Surrogate-model predictions

| compound | method | remark | interfacial work of separation [J/m²] |
|---|---|---|---|
| film of tetragonal TiAl₃(112) on tetragonal Mo₂B(101) | ML-r2SCAN+rVV10 | - | 3.9 |
| film of cubic Cu(110) on orthorhombic Zn₂SnO₄(010) [spinel (110)] | ML-r2SCAN+rVV10 | this method failed a lab check: work of separation | 2.22 |
| film of hexagonal Ta₄AlC₃(0001) on hexagonal Nb₂GaC(0001) | ML-r2SCAN+rVV10 | - | 5.95 |
| film of cubic TmAu(100) on trigonal SrZn₂P₂(0001) | ML-r2SCAN+rVV10 | this method failed a lab check: work of separation | 2.12 |
| film of hexagonal BeO(0001)A on trigonal Mg₄Nb₂O₉(0001) | ML-r2SCAN+rVV10 | - | 2.93 |
| film of hexagonal MgB₂(101̄1) on W(100) (Im3̄m) | ML-r2SCAN+rVV10 | - | 4.34 |
| Pnma GdAlO3(001) on Fm-3m RbI(110) | ML-r2SCAN+rVV10 | - | 0.37 |
| film of cubic VIr₃(111) on orthorhombic ZrGe₂(010) | ML-r2SCAN+rVV10 | - | 3.84 |
| film of hexagonal SrAg₅(112̄1) on orthorhombic Cu₃Sn(100) | ML-r2SCAN+rVV10 | - | 2.04 |
| film of tetragonal Zr₂Ni(101) on orthorhombic ZrPtGe(001) | ML-r2SCAN+rVV10 | - | 4.12 |
| film of orthorhombic FeB(001) on cubic Al(110) | ML-r2SCAN+rVV10 | - | 3.03 |
| film of cubic BN(111)B on cubic ZnTe(111)A | ML-r2SCAN+rVV10 | - | 1.45 |